| formula | space group | functional | result |
|---|---|---|---|
| Li8NbO6 | P-3, no. 147 | ML-r²SCAN+rVV10 | κ_min 2.27 W m-1 K-1 |
| CsK3Mg2Sn2 | Pm, no. 6 | ML-r²SCAN shifted to the HSE06 gap | ideal solar cell efficiency for a 0.5 μm thick absorber with direct absorption only 9.3 % |
| BSeF | P21/m | ML-r2SCAN meta-GGA | Poisson's ratio 0.233 |
| Sc3TcO7 | C2221, no. 20 | ML-r2SCAN meta-GGA | vibrational free energy at 298 K 46 meV atom⁻¹ |
| La8O3N4 | C2/m, no. 12 | ML-r2SCAN meta-GGA | total density of states (TDOS) at EF 0.370 per eV per atom |
| Rh2PdSn | P21/m, no. 11 | ML-r2SCAN meta-GGA | CIELAB lightness 82.4 |
| Cs2RbCo3Ru3O15 | Cmmm, no. 65 | ML-r²SCAN+U | elastic constant C33 70 GPa |
| Ag2ZnGeTe4 | P3m1, no. 156 | ML-HSE06+D3 | total magnetic moment per atom 0.000 μ_B/atom |
| HfGaSn | I41md, no. 109 | ML-r2SCAN meta-GGA | Im ε_inter at ħω = 0.5 eV 41.4 |
| HgCd4Se5 | R3m, no. 160 | ML-r²SCAN+rVV10 | effective electron mass in the c direction 0.083 m_e |
| NiCr6O16 | P2/m, no. 10 | ML-r²SCAN+U shifted to the HSE06 gap | ideal solar cell efficiency for a 0.5 μm thick absorber with direct absorption only 10.0 % |
| MgZrSbRu2Pb | F-43m, no. 216 | ML-r2SCAN meta-GGA | CIELAB lightness 74.6 |